Surrogate-model predictions

We ran estimated HSE on Sb migration by the interstitial mechanism in GaP (space group F-43m) (zinc-blende, charge +2) and found that its migration barrier is 1.23 eV.
When Ge migration by the interstitial mechanism in ZrO2 (space group P42/nmc) (tetragonal, charge +4) is calculated with ML-predicted HSE, the migration barrier is 2.48 eV.
When the Cu_Ge-Nb_Ge associate in rutile GeO2 is calculated with ML-estimated HSE, the pair binding energy (positive if bound) for n-type limit, EF = Ec is 1.71 eV.
We ran ML-estimated r²SCAN on interstitial Ta (Ta_i) diffusion in La2O3 (space group P-3m1) (hexagonal, 3+ charge state) and found that its migration barrier is 1.81 eV.
When the Sr_Zn-C_i associate in ZnTe is calculated with surrogate HSE, the pair binding energy (positive if bound) for (Sr_Zn–C_i) (q = +1) formed from Sr_Zn (q = 0) + C_i (q = +1) is 0.39 eV.
When the Hf_Al-Vac_Al associate in AlAs is calculated with ML-estimated HSE, the pair binding energy (positive if bound) for n-type limit, EF = Ec is 1.2 eV.
When the Ag_Ti-Ti_O associate in anatase (TiO2) is calculated with surrogate HSE (remark: shallow levels aren't counted), the charge-state transition level (3+/+) under the CBM is 1.06 eV.
We ran ML-estimated HSE on the B_Hf-Co_i associate in monoclinic HfO2 (space group P21/c) and found that its pair binding energy (positive if bound) for (B_Hf–Co_i) (q = -2) formed from B_Hf (q = -1) + Co_i (q = -1) is 1.82 eV.
When the Zn_Si-Zr_Si associate in β-Si3N4 is calculated with ML-predicted HSE (remark: shallow levels aren't counted), the charge-state transition level (0/-) referenced to the VBM is 0.82 eV.
We ran ML-predicted HSE on Ag on C's site next to Al on Si's site in 4H-SiC (space group P63mc) (remark: shallow levels aren't counted) and found that its charge-state transition level (0/-) referenced to the VBM is 1.52 eV.
When the Cd_Si-Te_O associate in low quartz (SiO2) is calculated with ML-estimated HSE, the pair binding energy (positive if bound) for (Cd_Si–Te_O) (q = +1) formed from Cd_Si (q = 0) + Te_O (q = +1) is 5.15 eV.
We ran surrogate HSE on Sr on Ge's site next to Te on Ge's site in diamond-cubic Ge (space group Fd-3m) (remark: shallow levels aren't counted) and found that its charge-state transition level (2+/+) referenced to the VBM is 0.03 eV.